These calculated values have been blurred a little, so none is exact

Within approximate HSE, a complex of a Sc-for-Hf substitution and a Ca-for-Hf substitution (ScHf–CaHf) in m-HfO2 is found to have a pairing energy for Ca_Hf^{-2} + Sc_Hf^{-1} ⇌ (Ca_Hf–Sc_Hf)^{-3} (positive = bound) of -0.21 eV.

Within approximate HSE, a complex of an interstitial F atom and a C interstitial (F_i–C_i) in 4H-SiC in P63mc (remark: the host may rearrange around C_i–F_i(0)) is found to have a pairing energy for C_i^{+1} + F_i^{-1} ⇌ (C_i–F_i)^{0} (positive = bound) of 1.46 eV.

Interstitial Mg (Mg_i) diffusion in BN in P63/mmc (hexagonal, q=+2) was studied in approximate HSE, where its migration barrier in the (0 0 1) plane equals 0.65 eV.

A complex of a Nb-for-Zr substitution and a Ca-for-Zr substitution (NbZr–CaZr) in m-ZrO2 was studied in approximate HSE, where its pairing energy for E_F at midgap (positive = bound) equals 0.62 eV.

A complex of a Sr-for-Hf substitution and a N-for-O substitution (SrHf–NO) in hafnium zirconium oxide HfZrO4 in Pc (alloy with ordered site occupancy) was studied in approximate HSE (remark: the host may rearrange around N_O–Sr_Hf(+3)), where its pairing energy for N_O^{+3} + Sr_Hf^{0} ⇌ (N_O–Sr_Hf)^{+3} (positive = bound) equals 1.67 eV.

Within approximate HSE, a complex of a Ti-for-Ga substitution and a N-for-O substitution (TiGa–NO) in beta-Ga2O3 is found to have a (+1/0) CTL above the VBM of 2.3 eV.

Diffusion of O-site Cl via O vacancies in yttrium aluminum oxide Y3Al5O12 in Ia-3d (garnet, q=+1) was studied in approximate r²SCAN (remark: At the highest saddle the closed shell isn't the lowest electronic state), where its ΔE_m for 3D migration equals 3.69 eV.

Interstitial Ga (Ga_i) diffusion in Si in Fd-3m (diamond-cubic, q=+1) was studied in approximate HSE, where its ΔE_m for 3D migration equals 1.17 eV.

Within approximate HSE, a complex of a Zr-for-Al substitution and a F-for-O substitution (ZrAl–FO) in alpha-Al2O3 in R-3c is found to have a pairing energy for F_O^{-1} + Zr_Al^{-1} ⇌ (F_O–Zr_Al)^{-2} (positive = bound) of 2.43 eV.

A complex of a Mn-for-Ga substitution and an Al-for-Ga substitution (MnGa–AlGa) in wurtzite GaN in P63mc was studied in approximate HSE, where its pairing energy for Al_Ga^{0} + Mn_Ga^{-1} ⇌ (Al_Ga–Mn_Ga)^{-1} (positive = bound) equals 0.12 eV.

Within approximate HSE, a complex of an interstitial F atom and a C-for-Si substitution (F_i–C_Si) in low quartz (SiO2) (remark: some electrons of C_Si–F_i(-3) may be the host's own; C_Si–F_i(-3) may not be converged; C_Si–F_i can rearrange into a lower defect) is found to have a (-2/-3) CTL above the VBM of 7.66 eV.

Ca on Al's site next to Hf on Al's site in wurtzite AlN in P63mc was studied in approximate HSE, where its pairing energy for Ca_Al^{-1} + Hf_Al^{+1} ⇌ (Ca_Al–Hf_Al)^{0} (positive = bound) equals 0.08 eV.